{"compound": "hexagonal Ti2InN (0001) grown on hexagonal La (0001), fit 2", "method": "ML-r²SCAN+rVV10", "junction contact potential [eV]": 1.45}
{"compound": "body-centered cubic Na (110) grown on tetragonal MoB (001)", "method": "ML-r²SCAN+rVV10", "junction contact potential [eV]": -1.78}